Estimates from a network trained on simulations

compound & symmetry & system & theory & remark & VBM depth below vacuum [eV] \\
\hline
Al$_{8}$HoIn$_{7}$O$_{32}$Zn$_{8}$ & C2/m, #12 & (021) surface plane & ML-DFT (r2SCAN) & 4f levels left out & 6.30 \\
BaF$_{4}$Sr & Cmc2$_{1}$, #36 & (010) surface plane & ML-r2SCAN+rVV10 & - & 7.96 \\
Lu$_{2}$MgN$_{2}$O$_{4}$W & P2$_{1}$, #4 & (10-1) surface plane & ML-r2SCAN+U & - & 5.44 \\
C6H8Cl2CuN4 & P-1 & (-112) surface & ML-r2SCAN+rVV10 & - & 6.32 \\